Calculated results with some random noise added

m-HfO2, Hf-site W next to interstitial O | approximate hybrid DFT (HSE06) | pairing energy (neutral defects, energy released on pairing) 2.74 eV
monoclinic Ga2O3, Ga-site Be next to Ga-site Zn | approximate hybrid DFT (HSE06) (remark: the host may rearrange around Be_Ga–Zn_Ga(+1)) | pairing energy ((Be_Ga-Zn_Ga)⁺¹ from Be_Ga⁰ + Zn_Ga⁺¹, energy released on pairing) 0.57 eV